Compound & Space group & Theory & Remark & Result \\
\hline
MoNCu & Imm2, No. 44 & ML-r²SCAN & - & largest spin moment within a sphere 0.34 μB \\
SrCu$_{2}$Al$_{9}$ & P6/mmm, No. 191 & ML-r²SCAN & - & reflectance (633 nm) 71.7 % \\
Ca$_{3}$MgGa & Cmcm, No. 63 & ML-r²SCAN & - & absorption of a small sphere in water (700 to 1350 nm) 5.76 μm²/μm³ \\
RuOBr$_{2}$ & P-3m1, No. 164 & ML-r2SCAN+rVV10 shifted to the HSE06 gap & - & birefringence at 589 nm 1.43 \\
Li$_{2}$InGaO$_{4}$ & P-3m1, No. 164 & ML-r²SCAN & - & electron polaron binding 121 meV \\
C$_{4}$H$_{3}$N$_{3}$O$_{4}$Sr & Pca2$_{1}$, No. 29 & ML-r2SCAN+rVV10 & - & volume 10.6 Å³ per atom \\
HoAgS$_{2}$ & P3m1, No. 156 & ML-r2SCAN+rVV10 shifted to the HSE06 gap & - & Abbe number 12.2 \\
PmScSiO5 & P-1 & ML-r²SCAN & 4f levels left out & estimated least direct gap slope with log volume -3.02 eV \\